Compound & Symmetry & Method & Remark & Predicted E_gap [eV] \\
\hline
Ba3ZrO5 & P4/nmm & ML-r2SCAN & - & 3.11 \\
BiCu2Mg28BO32 & Cmmm & ML-r²SCANh & - & 1.95 \\
Sc3Ru4Al & I4/mmm & ML-r2SCAN & - & 0.00 \\
Hf2Ti3Ca5O15 & P-3m1 & ML-r2SCAN & - & 2.77 \\
Ba3CaGeSb4 & P21/c & ML-r2SCAN & - & 0.42 \\
SnIrS4 & C2/m & ML-r²SCAN+rVV10 & - & 0.00 \\
ErNi4B & P6/mmm & ML-r2SCAN & 4f levels left out & 0.00 \\
Y4ScAs5 & P4/mmm & ML-r2SCAN & - & 0.00 \\